F-43m ZnSe(110) on Fd-3m Co3O4(100) / ML-r2SCAN+rVV10 with HSE06 band edges / valence band discontinuity ΔE_v (positive if higher in ZnSe): 0.93 eV
V3In5Bi2O18 [P63/m] / ML-HSE / estimated band gap E_g: 3.92 eV
MgGeO3 (magnesium metagermanate) [C2/c], phosphorus at the oxygen position, at the allowed chemical potentials that minimize its formation energy / ML-r2SCAN with HSE06 band edges (remark: further charges may be stable) / ΔH_f (E_F = E_VBM + E_g/2): 4.41 eV
As2Te2S [P21/c] / ML-r²SCAN / hole effective mass: 0.77 m_e
Ga3Co in contact with a-Al2O3 / ML-r²SCAN (remark: a learned potential made the glass) / work of adhesion W_ad for rigid separation: 0.63 J/m2
FO3 [I4/mcm] / ML-r²SCAN / m_e*: 4.5 m_e
Si2TeSe [R3m], Te vacancy / ML-r2SCAN+rVV10 with HSE06 band edges (remark: further charges may be stable) / ε(−1/0) − E_v: 0.08 eV
amorphous Te17W59S24 / ML-r2SCAN+rVV10 (remark: a learned potential made the glass) / formation energy: 0.05 eV atom⁻¹
stack of two TaTcTe4 monolayers / ML-r2SCAN+rVV10 (remark: this method failed a lab check) / work of adhesion: 0.346 J/m2
Ta2Ni3O8 [Pbam], N on O's site / ML-r2SCAN with HSE06 band edges (remark: further charges may be stable) / ε(−1/0) − E_v: 1.41 eV
C6H7ClN2Ba3Pb [P2_1/c] / ML-r2SCAN+rVV10 / hole effective mass: 1.34 m_e
TiBe5Al4 intermetallic [P4/mmm] / ML-r²SCAN / free-carrier plasma frequency: 5.63 eV
La7Ga8Pd4 intermetallic [R-3] / ML-r²SCAN / free-carrier plasma frequency: 2.13 eV
Ba3Y4O9 [R32] / ML-r²SCAN / static k value: 27.3
BeO [Cmcm], Be migration by the interstitial mechanism, charge: 2, path: the easiest / ML-HSE06 on a learned potential's paths / barrier height for migration: 0.50 eV
P4/mbm KAlF4(001) on P42/nmc HfO2(001) / ML-r2SCAN+rVV10 with HSE06 band edges / valence band discontinuity ΔE_v (positive if higher in KAlF4): 1.06 eV